Surrogate-model predictions

[ML-predicted HSE06] tetragonal SnO, C on the Sn sublattice and the Si-on-Sn substitution side by side: pair binding energy for a Fermi level at the valence band's top = 0.51 eV
[ML-HSE06] zinc-blende GaAs, substitutional As on the Ga site and interstitial F side by side: binding energy for all-neutral constituents = 1.23 eV
[estimated r2SCAN] 4H-SiC, P atom at an interstitial site in charge state 0: activation energy for migration = 1.36 eV
[ML-estimated HSE06] InGaZnO4 in P2/m, complex of O replacing a Zn atom and a Na atom at an interstitial site, an ordered alloy: reaction energy gain for O_Zn(+2) + Na_i(+1) → O_Zn–Na_i(+3) = -0.28 eV
[estimated HSE06] monoclinic ZrO2 in P21/c, Zn substituting for Zr beside substitutional Re on the Zr sublattice (remark: shallow levels aren't counted): ε(-3/-4) measured down from the conduction band edge = 0 eV
[surrogate HSE06] monoclinic HfO2, nearest-neighbour pair of one Mo atom in place of a host Hf atom and W at a site normally held by Hf (remark: shallow levels aren't counted): depth of the +4/+3 level below the CBM = 3.48 eV
[ML-HSE06] Hf0.5Zr0.5O2 in hafnia's polar orthorhombic form, with Hf and Zr in alternate (001) planes, nearest-neighbour configuration of an empty O lattice site and Al occupying one Zr site (remark: shallow levels aren't counted): energy of the 0/-1 transition above the valence band top = 4.37 eV
[estimated HSE06] β-Ga2O3, nearest-neighbour configuration of a single Cu atom replacing Ga and a single H interstitial: binding energy of the 0 complex = 0.99 eV